Estimates, from a fitted model

ML-estimated longitudinal acoustic velocity [km/s]:
Fe3Ru2 6.0
B3Pd4 5.2
Ti3Br8O26 3.92
Zr2PRh 5.8
Y2MgO4 7.1
Ca3Y2(PbO4)3 5.5
Zr10BaSb5 4.60
Fe0.01Co0.99Ge 5.4
Cs3Fe2S4 3.02
YbLuI6 2.17
Cs0.95K0.05CdInTe3 [C2/c] 2.30
LaSm2NbO7 5.8
Be2Fe3SiS7 5.9
Mg2Si0.39Ni0.48Bi0.01Pt0.12 5.8
AlIr2C 5.1
TmV0.98Co0.02Sb 4.14
CaFe(CO3)2 6.6
ZrNi2ZnSb2 4.72
Sr2GeS4 4.19
Ce2TeN2 [I4/mmm] 4.61
NaTaBr6 2.00
Ca3Co2Si3O12 8.5
SrSn(VO4)2 5.2
Mn9B2N8 7.0